These calculated values have been blurred a little, so none is exact.

In the case of I4/mmm TiGa3(112) on 4H SiC(11-20) (remark: this method failed a lab check: a barrier's change between two metals on one substrate), the n-type SBH from approximate r²SCAN+rVV10 with HSE06 band edges is about 1.25 eV.
Within the approximate r²SCAN+rVV10 with HSE06 band edges approximation, the n-type SBH for Fm-3m HoAs(100) on P213 RuSi(100) (remark: this method failed a lab check: a barrier's change between two metals on one substrate; 4f levels left out) takes the value -0.31 eV.
The short answer is that the approximate r²SCAN with HSE06 band edges n-type SBH for a TaSi2/α-Ga2O3 (0001) Schottky junction (remark: this method failed its lab check) is 1.55 eV.
Note on a PdGa5/AlGaAs2 (001) Schottky junction (remark: this method failed its lab check): n-type SBH with approximate r²SCAN with HSE06 band edges is about 1.07 eV.
Method: approximate r²SCAN with HSE06 band edges; property: n-type SBH; structure: a PtCoO2/Ga2AsP (001) Schottky junction (remark: this method failed its lab check); value: about 1.4 eV.
We report the approximate r²SCAN with HSE06 band edges n-type SBH for a Na/AlGaAs2 (110) Schottky junction (remark: this method failed a lab check: a barrier's change between two contacts on one III–V crystal; this method failed a lab check: a barrier's change between two nitrides or other such compounds on Si or Ge) as about 0.36 eV.
Question: For a ScIn3/GaP (001) Schottky junction (remark: this method failed its lab check), what is the n-type SBH in approximate r²SCAN with HSE06 band edges? Answer: 0.72 eV.
Applied to Rh(111) on Li3PO4(110) (lithiophosphate structure), approximate r²SCAN+rVV10 with HSE06 band edges gives the n-type SBH as about 4.47 eV.
Our approximate r²SCAN with HSE06 band edges estimate of the n-type SBH for a MoB/InP (001) Schottky junction (remark: this method failed its lab check) is about 0.55 eV.
With exchange and correlation described by approximate r²SCAN with hybrid band edges, the ΔEc (insulator relative to the semiconductor) for amorphous Ba0.7Zr0.3O1.3 on GaN (remark: a learned potential made the glass; this method failed a lab check: barrier for electrons) is 1.4 eV.
The approximate r²SCAN with HSE06 band edges number for the n-type SBH of a Ni3Al/Ge (001) Schottky junction (remark: this method failed its lab check) is about 0.6 eV.
For the Ru (10-11) [P6_3/mmc]/ZnSnSb2 (101) [I-42d] interface (remark: this method failed a lab check: a barrier's change between two metals on one substrate), we find the approximate r²SCAN+rVV10 with HSE06 band edges n-type SBH to be 0.64 eV.
For a WIr/AlN (10-10) Schottky junction (remark: this method failed its lab check), the n-type SBH expected from approximate r²SCAN with HSE06 band edges is 2.8 eV.
The entry for Pnma Ni2Si(100) on C2/m Lu2Si2O7(110) (remark: this method failed a lab check: a barrier's change between two metals on one substrate) records the approximate r²SCAN+rVV10 with HSE06 band edges n-type SBH as 2.7 eV.
Going by approximate r²SCAN with HSE06 band edges, the n-type SBH for a HfSn/Ge (111) Schottky junction (remark: this method failed its lab check) should be about 0.71 eV.
Applied to Zn on CdS(000-1) (remark: this method failed a lab check: a barrier's change between two contacts on one III–V crystal; this method failed a lab check: a barrier's change between two nitrides or other such compounds on Si or Ge), approximate r²SCAN with HSE06 band edges gives the n-type SBH as about 0.0 eV.
